triclinic Ti6Pt5Ga in P-1 by ML-DFT-r2SCAN -> shear modulus 73 GPa